ML-HSE06 + spin-orbit coupling predicts that the InAlP (In fraction 0.3125)/InGaP (In fraction 0.6875) interface on a (110) GaAs substrate (remark: this method failed a lab check) has a ΔEc (second layer relative to the first layer) of -0.06 eV.

ML-r2SCAN+U gives a (110)-oriented tetragonal Hg1 In1 O4 Sc1 surface (space group No. 107) a surface energy γ of 0.84 J/m^2.

ML-r²SCAN predicts that ZrGa₂ deposited on CdSe(101̄0) has a specific interfacial energy of 0.35 J/m^2.

ML-HSE06 + spin-orbit coupling predicts that the GaAsP (P fraction 0.25)/In₀.₃₁₂₅Al₀.₆₈₇₅As₀.₂₅P₀.₇₅ interface on a (001) GaAs substrate (remark: this method failed a lab check) has a ΔEc (second layer relative to the first layer) of -0.07 eV.

an ML model of a learned potential gives glassy Si₂₁.₇Al₁₁.₈Y₂.₁O₆₄.₃ a mass density of 2.52 g/cm³.

ML-r2SCAN+rVV10 gives glassy Mg₂₀.₈Al₁₃.₉La₄.₈Hf₃.₉O₅₆.₆ (remark: a learned potential made the glass) a ΔEf of -3.22 eV per atom.

ML-r²SCAN predicts that Ga₃Cu on a-Al₂O₃, with 4.5 interfacial O atoms per nm² (remark: a learned potential made the glass) has a work of adhesion Wad for rigid separation of 2.34 J/m^2.

ML-r2SCAN+rVV10 gives triclinic C₁₃H₁₈BrNO₂ (space group No. 2) a conduction-band effective mass of 7.3 m₀.

ML-r2SCAN+rVV10 gives Ru2Ir3Pt2Zn5 (space group P3m1) a ΔEf of -0.23 eV per atom.

ML-HSE06 + spin-orbit coupling predicts that the InAlSb (In fraction 0.0625)/GaSb interface on a (001) InP substrate (remark: this method failed a lab check) has a ΔEv (first layer relative to the second layer) of -0.40 eV.

ML-r²SCAN predicts that triclinic ordered Sr₂MgW₀.₂Mo₀.₈O₆ (space group No. 2) has a mh* of 3.5 m₀.

ML-HSE gives monoclinic S3 Tm2 (space group No. 15) an ε_inf of 5.68.

ML-r2SCAN with HSE06 band edges gives ZrRu deposited on CdSe(0001) (remark: this method failed a lab check) an n-type Schottky barrier of -0.46 eV.

ML-r²SCAN gives the (010) surface of ScInN2 (space group Pna21) an IP of 4.71 eV.

ML-r2SCAN+rVV10 gives orthorhombic As1 Ge1 S1 (space group No. 52) a conduction-band effective mass of 0.62 m₀.

ML-r²SCAN predicts that a (021)-oriented rhombohedral Au1 Li4 surface (space group No. 160) has a vacuum work function of 2.84 eV.